compound & space group & system & theory & formation energy before geometry optimization [eV] \\
\hline
Zr$_{3}$WB$_{7}$ & Cmcm & neutral missing W atom (v$_{\mathrm{W}}$), at the W-rich extreme & ML-DFT-r2SCAN & 3.19 \\
Fe3B4 & Immm & neutral Fe vacancy, Fe-rich & ML-DFT-r2SCAN & 1.81 \\
Al$_{4}$GeO$_{8}$ & C2/m & neutral missing O atom (v$_{\mathrm{O}}$), at the O-rich extreme & ML-DFT-r2SCAN & 6.6 \\
AlGa$_{3}$N$_{4}$ & Cm & neutral missing Al atom (v$_{\mathrm{Al}}$), at the Al-rich extreme & ML-DFT-r2SCAN & 10.0 \\